Compound; Theory; Remark; Work of interfacial separation per unit area [J/m²]
Ir(001)/ReO₃(110); ML-r2SCAN+rVV10; this method failed a lab check; 1.20
Mo(110) on NbB(111) (CrB structure); ML-r2SCAN+rVV10; this method failed a lab check; 4.96
Au(111) on YOF(0001) (rhombohedral oxyfluoride structure); ML-r2SCAN+rVV10; this method failed a lab check; 0.44
NiAl(110)/corundum-type Al₂O₃(011̄2); ML-r2SCAN+rVV10; this method failed a lab check; 1.21